Calculated results with some random noise added

{"compound": "α-Al2O3", "space_group": "R-3c", "system": "Mg on Al's site next to N on O's site", "method": "approximate HSE", "(+/0) donor level above the valence band [eV]": 1.38}
{"compound": "ordered Hf0.5Zr0.5O2", "space_group": "Pc", "system": "Ti_{Hf}–Ga_{Hf} complex, alloy with ordered site occupancy", "method": "approximate HSE", "(2-/3-) triple acceptor level above the valence band [eV]": 5.52}
{"compound": "polar orthorhombic HfO2", "space_group": "Pca21", "system": "V_{O}–C_{O} complex", "method": "approximate HSE", "(2-/4-) transition level above the valence band [eV]": 5.89}
{"compound": "wurtzite GaN", "space_group": "P63mc", "system": "Al on Ga's site next to interstitial N", "method": "approximate HSE", "pair binding energy (positive = bound) for (Al_{Ga}–N_{i}) (q = 0) from Al_{Ga} (q = 0) + N_{i} (q = 0) [eV]": 0.25}
{"compound": "4H-SiC", "space_group": "P63mc", "system": "Si monovacancy complexed with Si-site vanadium", "method": "approximate HSE", "remark": "vanadium_Si–v_Si can rearrange into a lower defect", "(2-/3-) triple acceptor level above the valence band [eV]": 2.65}
{"compound": "beta-Ga2O3", "system": "V_{O}–Ca_{Ga} complex", "method": "approximate HSE", "pair binding energy (positive = bound) for neutral defects [eV]": 2.8}
{"compound": "monoclinic ZrO2", "system": "Sc_{Zr}–Mg_{Zr} complex", "method": "approximate HSE", "remark": "the host may rearrange around Mg_Zr–Sc_Zr(0); the host may rearrange around Mg_Zr(+2); the host may rearrange around Sc_Zr(+1)", "pair binding energy (positive = bound) for Fermi level at the host's own trapped hole's level [eV]": -0.08}